Values estimated by a neural network for possibly hypothetical materials (not first-principles results).

rhombohedral BiGaO₃ (R3m) by ML-DFT-r2SCAN => electron mass (in the ab plane) 0.4 m_e
rhombohedral Fr₃(Ga₁₂H₁₂)Cl (R3̄m) by ML-DFT-r2SCAN => predicted band gap with spin-orbit coupling 2.4 eV
triclinic HgGa₂TeS₃ (P1), at 300 K by ML-r2SCAN+rVV10 => frequency below which heat is carried (50%) 25 cm-1
monoclinic Ni₂SbPd₁₁N₂ (C2/m) by ML-DFT-r2SCAN => interband ε2 (2 eV) 19